ZnY2Se4 (#62) / ML-r2SCAN meta-GGA / ε(0): 13.3
Hf2Ca3O7 (#139) / ML-r2SCAN meta-GGA / ε(0): 60.7
ZnPb2Se2S (#36) / ML-r2SCAN meta-GGA / ε(0): 40.3
YHSe (P-6m2) / ML-r2SCAN meta-GGA / ε(0): 13.9